Estimates from a network trained on simulations for materials that may not exist (not simulated directly).

[ML-HSE06+SOC] Si0.5625Ge0.40625Sn0.03125–Sn0.125Ge0.875 heterointerface, pseudomorphic on Si(001) (remark: this method failed a lab check): electron barrier from the first layer into the second = 0.1 eV
[ML-r2SCAN] amorphous Sb78Al22 oxide (remark: a learned potential made the glass): formation energy = -2.0 eV/atom
[ML-r2SCAN+rVV10] PdTe (0001) (P63/mmc)/HgCdTe2 (001) (P-4m2) [zincblende (100)] junction (remark: this method failed a lab check): work of separation = 0.7 J/m²
[ML-r2SCAN+rVV10 with HSE06 band edges] Pd (110)–1L-BiOBr interface (remark: this method failed a lab check): electron barrier = -0.2 eV
[ML-r2SCAN] GdVCu2O2Se2 (C2): energy of formation = -1.7 eV per atom
[an ML model of a learned potential] amorphous Sc0.64Si0.36O0.985N0.463: density = 3.5 g/cm³
[ML-r2SCAN+rVV10] monolayer BiOCl on Cu3Au(111): unrelaxed work of separation = 0.4 J/m²
[ML-r2SCAN] amorphous 85.1ZnO–10.3Ga2O3–4.6Al2O3 (mol%) (remark: a learned potential made the glass): static dielectric constant = 12
[ML-r2SCAN+rVV10 with HSE06 band edges] Cd (10-10) (P63/mmc) on In2Si2O7 (110) (C2/m) (remark: this method failed a lab check): electron barrier = 0.8 eV
[ML-HSE06] MgCdSe2 (#115), substitutional chromium on the magnesium site (remark: further charges may be stable): transition level above valence band (+1/0) = 0.7 eV
[ML-r2SCAN with HSE06 band edges] film of Nb3Rh on AlGaSb2 (001) (remark: this method failed a lab check): electron barrier = 0.5 eV
[ML-RPBE] Ni2Co2O7 (#227), (111) facet: adsorption energy of O by RPBE = 2.6 eV
[ML-r2SCAN and HSE06] KMnP (#129): static permittivity = 9
[ML-r2SCAN+rVV10] Ca5In2Bi6 (Pbam): bulk modulus = 37 GPa
[ML-HSE06] ScTaO4 (P2/c), interstitial Sc (remark: further charges may be stable): transition level above valence band (+1/0) = 5.0 eV
[ML-r2SCAN+rVV10] Cu (111) deposited on HfSiO4 (101) (remark: this method failed a lab check): work of separation = 1.1 J/m²
[ML-r2SCAN+rVV10 with HSE06 band edges] Fm-3m CaF2(110) on I-43m Li3NbO4(100): valence offset (film less substrate) = -2.3 eV
[ML-r2SCAN+U] BaMn3O6 (C2/m), (10-1) surface, from the bulk band edges: ionization potential = 5.0 eV
[ML-r2SCAN and r2SCAN+rVV10] RbSeH (#11): static permittivity = 5.8
[ML-r2SCAN+rVV10] amorphous Ge57As23Se20 (remark: a learned potential made the glass): density = 5.0 g/cm³
[ML-r2SCAN+rVV10] Tl2O (0001) (R-3m)/HfTe2 (0001) (P-3m1) junction (remark: this method failed a lab check): work of separation = 0.3 J/m²
[ML-HSE06] C10H9N3O2S (#2), substitutional fluorine on the oxygen site (remark: further charges may be stable): transition level above valence band (0/-1) = 2.8 eV
[ML-RPBE] Si2Ni6GeOs5Rh10 (#36), (010) facet: adsorption energy of C by RPBE = 2.4 eV
[ML-r2SCAN+rVV10 with HSE06 band edges] I-42d SiO2(001) on F-43m YPtSb(110): valence offset (film less substrate) = -5.1 eV
[ML-GW (G0W0@r2SCAN)] Y3CrN5 (#140): predicted band gap = 1.3 eV
[ML-r2SCAN] Co7Ni2Sn2BIr (I4/mmm), neutral Ni vacancy, Ni-rich: defect formation energy = 1.0 eV
[ML-PBEsol+U] ZnMn3O4 (#25): electronic permittivity = 5.0
[ML-r2SCAN] Hf6CrTe2 (#189), (10-11) facet: work function = 3.5 eV
[ML-r2SCAN] KGaSe2O8 (#12), (001) facet, from the bulk band edges: ionization potential = 5.9 eV
[an ML model of a dielectric-dependent hybrid+SOC] β-Ga0.5Al1.5O3–β-Ga0.75Al1.25O3 heterointerface, pseudomorphic on β-Ga2O3(001) (remark: this method failed a lab check): electron barrier from the first layer into the second = -0.2 eV
[ML-r2SCAN+rVV10] amorphous 62.6HfO2–27.5TiO2–9.9Y2O3 (mol%) (remark: a learned potential made the glass): density = 7.5 g/cm³
[ML-r2SCAN with HSE06 band edges] ZrTiCuO5 (#12), native zirconium interstitial, in the growth regime where the defect forms most readily (remark: further charges may be stable): formation energy with Fermi level in mid gap = 1.8 eV